Values estimated by a neural network (not first-principles results)

Formula	Symmetry	System	Method	Result
C20H40Ag2N2O6Se8	P-1, triclinic	-	ML-r2SCAN+rVV10 shifted to the HSE06 gap	real refractive index (589 nm) 1.94
V5Ni6Ge2Ir4Rh7	P4mm, tetragonal	-	ML-DFT-r2SCAN	Poisson's ratio ν 0.301
Ti2SiS	Pmm2, orthorhombic	-	ML-DFT-r2SCAN	electronic density of states at the Fermi level N(E_F) 0.356 per eV per atom
Cs4Hf2W3O14	P212121	at 300 K	ML-DFT-r2SCAN	4ph percentage of the scattering rate of heat-carrying modes 14.3
Zn4CdSe4S	Cm	at 300 K	ML-DFT-r2SCAN	polycrystalline lattice thermal conductivity (100 nm grain size) 3.60 W/mK
intermetallic Mg2Zn3Ga	Pmm2, orthorhombic	-	ML-DFT-r2SCAN	opaque-surface solar absorptance α_sol 21.4 %
Ti4WMn	P4/mmm	-	ML-DFT-r2SCAN	magnetic moment 0.002 μ_B/atom
Ag2Sb2H4NF13	P21, monoclinic	-	ML-r2SCAN + spin-orbit coupling	coefficient α of the SOC-induced valence-band spin splitting 0.0931 eV Å
NaLaW2Se2O6	P-1, triclinic	-	ML-r2SCAN shifted to the HSE06 gap	zero-frequency electronic birefringence Δn(0) 0.231
Si22H32CdN12O10	P-1, triclinic	-	ML-r2SCAN+rVV10	atomic volume 11.3 A^3/atom
Cs2Li2GeS4	Ama2, orthorhombic	-	ML-r2SCAN+rVV10	atomisation energy per atom including spin-orbit effects 3.59 eV per atom
ScHfCu4	P4/mmm	-	ML-DFT-r2SCAN	interband part of Im ε(ω) at a photon energy of 1.5 eV 19.8
Sr3Si6Pd2Pt7	I4/mmm, tetragonal	-	ML-DFT-r2SCAN	lowest plasmon energy ħω_pl 15.7 eV
neodymium tantalum oxide (Nd3TaO7)	P1, triclinic	at 300 K	ML-DFT-r2SCAN	κ-weighted median phonon speed 2.82 km/s
calcium metaphosphate	P63/mcm, hexagonal	-	ML-DFT-r2SCAN	Poisson's ratio ν 0.293
Cu8GeTe3S3	R-3m, rhombohedral	-	ML-DFT-r2SCAN	atomic volume 19.3 A^3/atom